Learned estimates of DFT results

## calcium thiosilicate in P21, No. 4
ML-r2SCANh results
remark: without LO-TO splitting
ω_max(Γ): 569 cm^-1

## BaSr4Au2 in R-3m
ML-r2SCAN meta-GGA results
Drude plasma frequency: 2.14 eV

## Zn3Ir on an amorphous HfO2 substrate
ML-r2SCAN meta-GGA results
remark: a learned potential made the glass
unrelaxed W_sep: 1.27 J/m²

## GeP in C2/m, C on P's site
ML-r2SCAN+rVV10 with HSE06 band edges results
remark: further charges may be stable
acceptor level (0/1-) above Ev: 0.16 eV